Properties predicted by machine learning.

When Ni2MnTi2O8 (C2) is calculated with ML-r2SCAN+U (remark: without LO-TO splitting), the top optical phonon is 729 cm⁻¹.

We ran ML-r2SCAN+U on monoclinic MnNi₉O₁₀ (C2/m, No. 12) (remark: without LO-TO splitting) and found that its top optical phonon is 541 cm⁻¹.

When Ag2CaGeO4 (I-4) is calculated with ML-r²SCAN (remark: without LO-TO splitting), the top optical phonon is 737 cm⁻¹.

When tetragonal In₂GeS (I-42d, No. 122) is calculated with ML-r2SCAN+rVV10 (remark: without LO-TO splitting), the top optical phonon is 279 cm⁻¹.

When triclinic FeVFr₂F₁₁ (P1, No. 1) is calculated with ML-r2SCAN+U (remark: without LO-TO splitting), the top optical phonon is 740 cm⁻¹.

When Be2GeSiN4 (C2221) is calculated with ML-r²SCAN (remark: without LO-TO splitting), the top optical phonon is 929 cm⁻¹.

When monoclinic C₁₁H₉BrN₄S (Pc, No. 7) is calculated with ML-r2SCAN+rVV10 (remark: without LO-TO splitting), the top optical phonon is 3203 cm⁻¹.

When triclinic K₂NbCuTe₄Au₄ (P-1, No. 2) is calculated with ML-r²SCAN (remark: without LO-TO splitting), the top optical phonon is 226 cm⁻¹.

When BaMgHf7O16 (P1) is calculated with ML-PBE0 (remark: without LO-TO splitting), the top optical phonon is 786 cm⁻¹.

When RbLaMgF6 (C2) is calculated with ML-PBEsol+U (remark: without LO-TO splitting), the top optical phonon is 481 cm⁻¹.

When rhombohedral rubidium oxide (Rb₂O) (R-3m, No. 166) is calculated with ML-r2SCAN+rVV10 (remark: without LO-TO splitting), the top optical phonon is 251 cm⁻¹.

When monoclinic HfTeSe₄ (C2/m, No. 12) is calculated with ML-r2SCAN+rVV10 (remark: without LO-TO splitting), the top optical phonon is 229 cm⁻¹.

When ZnGaAsTe (R3m) is calculated with ML-r²SCAN (remark: without LO-TO splitting), the top optical phonon is 250 cm⁻¹.

When orthorhombic Ru₃Be₈Sr₄S₁₈ (Pmna, No. 53) is calculated with ML-r²SCAN (remark: without LO-TO splitting), the top optical phonon is 661 cm⁻¹.

When BaSrSe2O6 (P3m1) is calculated with ML-r²SCAN (remark: without LO-TO splitting), the top optical phonon is 838 cm⁻¹.

When monoclinic BaLiCsP₂O₇ (P2₁/c, No. 14) is calculated with ML-r²SCAN (remark: without LO-TO splitting), the top optical phonon is 1170 cm⁻¹.

When AlMo(PO4)3 (R-3) is calculated with ML-r²SCAN (remark: without LO-TO splitting), the top optical phonon is 1258 cm⁻¹.

We ran ML-r2SCANh on orthorhombic IrTbSe₃ (Pnma, No. 62) (remark: without LO-TO splitting) and found that its top optical phonon is 249 cm⁻¹.

When monoclinic WSrNF₅ (P2₁, No. 4) is calculated with ML-HSE06 (remark: without LO-TO splitting), the top optical phonon is 1106 cm⁻¹.

We ran ML-r2SCAN+rVV10 on tetragonal Zn₃HgSe₄ (P-4m2, No. 115) (remark: without LO-TO splitting) and found that its top optical phonon is 229 cm⁻¹.

When CuAu2InO6 (C2/c) is calculated with ML-r2SCAN+U (remark: without LO-TO splitting), the top optical phonon is 691 cm⁻¹.

When cubic Mg₃MnO₄ (Pm-3m, No. 221) is calculated with ML-r²SCAN (remark: without LO-TO splitting), the top optical phonon is 542 cm⁻¹.

When triclinic Sr₄Ca₂Si₆O₁₂C₃N₈ (P-1, No. 2) is calculated with ML-PBE0 (remark: without LO-TO splitting), the top optical phonon is 2161 cm⁻¹.

We ran ML-r²SCAN on orthorhombic Na₂CaSiSe₄ (I222, No. 23) (remark: without LO-TO splitting) and found that its top optical phonon is 411 cm⁻¹.